Throughout this document, values are a machine-learned model's estimates of what the named functional would produce, not calculations or measurements. Some random noise has been added.

Entry for Ir(111) on β-YF3-type YF3(111) with 1/3 ML of O where the two meet (remark: this method failed a lab check: a work of adhesion's change between two substrates): ML-r2SCAN+rVV10 relaxed separation work = 0.6 J/m2.
For a system consisting of Sn at a site normally held by Ge next to an interstitial Co atom in germanium (remark: all defects neutral), the ML-HSE06 defect-defect binding energy is about -0.1 eV.
The ML-HSE06 data give the neutral-pair binding energy (positive when the pair is more stable than its separate neutral parts) for an extra Cl atom between lattice sites with one Br atom in place of a host As atom as its nearest neighbour in BAs (F-43m) as 2.3 eV.
The value we adopt for the ML-HSE06 binding energy of an extra Li atom between lattice sites with a single Zr atom replacing Be as its nearest neighbour in BeO (P63mc) (remark: all defects neutral) is about 0.0 eV.
The defect-pair binding energy for the nearest-neighbour configuration of In substituting for Si and Hf at an interstitial site in Si (Fd-3m) (remark: all defects neutral), according to ML-HSE06, is 1.75 eV.
For reference, the ML-r2SCAN work of separation (relaxed, with the impurity staying on whichever surface gives the lower energy) for rock salt-type TaN(110) covered first with S at a coverage of 1/2 ML and then with Tl(0001) (remark: not checked against measurements) is 0.6 J/m2.
Property: work of separation; system: V-ended cubic perovskite-type SrVO3(001) coated with Mo(110), with Cr at 0.42 monolayer coverage at the boundary (remark: this method has passed no lab check, and failed one on pairs that react); ML-r2SCAN+rVV10 value: 3.27 J/m2.
Estimated interfacial segregation energy for a substitutional B atom at the FeB4/Si(110) interface (remark: an idealized interface) (ML-r2SCAN): -0.9 eV.
The interface segregation energy (referenced to the dopant inside the semiconductor, negative if the best interface site attracts it) for the Ru interstitial at the interface between Mg and Si(110) (remark: an idealized interface), according to ML-r2SCAN, is about -1.7 eV.
Note that the ML-r2SCAN segregation energy per atom (most stable interface position minus a position inside the semiconductor) for As at a site normally held by Ge at the boundary between Ge(001) and a film of HfSn (remark: an idealized interface) is -1.38 eV.
Result for the defect in Ge (Fd-3m) made by adding an extra Pt atom between lattice sites to a complex of one vacancy and two P on adjoining lattice sites (remark: all defects neutral), ML-HSE06 level, stepwise interstitial binding energy: 4.0 eV.
